Estimated by a model fitted to DFT

[ML-r2SCAN+rVV10] hexagonal C (0001) on top of hexagonal NiAs (10-10): interface separation energy = 0.3 J/m2
[ML-r2SCAN+rVV10] I4/mcm Zr2Si(001) on P21/m TaS3(10-2): interface separation energy = 3.1 J/m2
[ML-r2SCAN+rVV10] P42/mnm MgSb2O6(101) on F-43m LiZnN(110): interface separation energy = 1.7 J/m2
[ML-r2SCAN+rVV10] Nb (110) in contact with C40-type NbSi2 (11−21) (remark: this method has passed no lab check, and failed one on pairs that react): work of interfacial separation per unit area = 4.2 J/m2
[ML-r2SCAN+rVV10] monoclinic Ba2ZnO3 (001) on top of tetragonal Ga2Te5 (121): interface separation energy = 1.1 J/m2
[ML-r2SCAN+rVV10] cubic Laves phase YPt2 (111) on top of trigonal CaZn2As2 (0001) (remark: this method failed a lab check: work of separation): interface separation energy = 1.9 J/m2
[ML-r2SCAN+rVV10] Hf (0001) in contact with rock salt-type NbC (110) (remark: this method has passed no lab check, and failed one on pairs that react): work of interfacial separation per unit area = 5 J/m2
[ML-r2SCAN+rVV10] Im-3m V(100) on Pm-3m CsHgF3(100) (remark: this method failed a lab check: work of separation): interface separation energy = 4.3 J/m2
[ML-r2SCAN+rVV10] tetragonal Ta3B2 (110) on top of C15 MgCu2 (111): interface separation energy = 3.8 J/m2
[ML-r2SCAN+rVV10] Pb (111) in contact with BaO-ended cubic perovskite-type BaSnO3 (001) (remark: this method failed a lab check: a work of adhesion's change between two substrates): work of interfacial separation per unit area = 0.5 J/m2
[ML-r2SCAN+rVV10] hexagonal MoN (10-10) on top of cubic TaIr3 (100): interface separation energy = 5.5 J/m2
[ML-r2SCAN+rVV10] AgMg (110) in contact with C40-type NbSi2 (0001) (remark: this method has passed no lab check, and failed one on pairs that react): work of interfacial separation per unit area = 2.3 J/m2
[ML-r2SCAN+rVV10] rock-salt InTe (100) on top of MoSi2-type TaNi2 (001): interface separation energy = 2.3 J/m2
[ML-r2SCAN+rVV10] Cmcm LaRh(010) on I-42d CuBS2(110) (remark: this method failed a lab check: work of separation): interface separation energy = 1.1 J/m2
[ML-r2SCAN+rVV10] tetragonal TiGa3 (001) on top of CdSb-type ZnAs (100) (remark: this method failed a lab check: work of separation): interface separation energy = 1.6 J/m2
[ML-r2SCAN+rVV10] cubic CaF2 (110) on top of orthorhombic LaCrO3 (100): interface separation energy = 1.2 J/m2
[ML-r2SCAN+rVV10] MAX-phase Ti2AlN (10-10) on top of cubic BaMoO3 (100): interface separation energy = 1.9 J/m2
[ML-r2SCAN+rVV10] trigonal Ta2C (10-10) on top of orthorhombic MgSiN2 (100) (remark: this method failed a lab check: work of separation): interface separation energy = 4 J/m2
[ML-r2SCAN+rVV10] cubic BaMoO3 (111) on top of tetragonal BaCu2O2 (100) (remark: this method failed a lab check: work of separation): interface separation energy = 1.6 J/m2
[ML-r2SCAN+rVV10] tetragonal PtS (001) on top of cubic PbTe (100): interface separation energy = 0.4 J/m2
[ML-r2SCAN+rVV10] cubic CeO2 (111) on top of cubic PbTe (100): interface separation energy = 0.6 J/m2
[ML-r2SCAN+rVV10] tetragonal ZnGeAs2 (100) on top of tetragonal BaCu2O2 (001): interface separation energy = 1.5 J/m2
[ML-r2SCAN+rVV10] I4/mmm In(110) on I-42d CdSiAs2(110) (remark: this method failed a lab check: work of separation): interface separation energy = 0.9 J/m2
[ML-r2SCAN+rVV10] Pm-3m LuMg(110) on I41/amd HfSiO4(101) (remark: this method failed a lab check: work of separation): interface separation energy = 2.2 J/m2